# Estimates from a network trained on simulations

Crystal; Method; Remark; Ec(second layer) - Ec(first layer) [eV]
In0.0625Al0.5Ga0.4375As/In0.8125Ga0.1875P on GaAs(001); ML-HSE06 + spin-orbit coupling; this method failed a lab check; -0.5
Si0.90625Ge0.09375/Si0.40625Ge0.59375, coherently strained to (001)-oriented Si0.25Ge0.75; ML-HSE06 + spin-orbit coupling; this method failed a lab check; 0.5
gallium arsenide/Hg0.0625Mg0.9375S0.6875Te0.3125, coherently strained to (001)-oriented InP; ML-HSE06 + spin-orbit coupling; this method failed a lab check; 0.7
AlAs0.75P0.25/Al0.8125Ga0.1875As, coherently strained to (001)-oriented GaAs0.3125P0.6875; ML-HSE06 + spin-orbit coupling; this method failed a lab check; 0.1
In0.5625Ga0.4375As/In0.4375Al0.3125Ga0.25P on In0.875Al0.125P(001); ML-HSE06 + spin-orbit coupling; this method failed a lab check; 0.7
In0.1875Ga0.8125As0.8125P0.1875/In0.625Ga0.375As, coherently strained to (001)-oriented GaAs; ML-HSE06 + spin-orbit coupling; this method failed a lab check; -0.4
GaAs0.6875Sb0.3125/indium phosphide, coherently strained to (110)-oriented InP; ML-HSE06 + spin-orbit coupling; this method failed a lab check; 0.1
gallium arsenide/In0.8125Al0.1875P, coherently strained to (001)-oriented InP; ML-HSE06 + spin-orbit coupling; this method failed a lab check; 0.3
Al0.5625Ga0.4375P/In0.4375Ga0.5625P on GaAs(001); ML-HSE06 + spin-orbit coupling; this method failed a lab check; 0.3
MgS0.9375Se0.0625/aluminum phosphide, coherently strained to (001)-oriented GaP; ML-HSE06 + spin-orbit coupling; this method failed a lab check; -0.5
zinc selenide/Ga0.25Al0.75As0.75P0.25, coherently strained to (001)-oriented GaAs; ML-HSE06 + spin-orbit coupling; this method failed a lab check; 0.1
indium phosphide/Hg0.1875Cd0.8125S, coherently strained to (001)-oriented InP; ML-HSE06 + spin-orbit coupling; this method failed a lab check; -0.4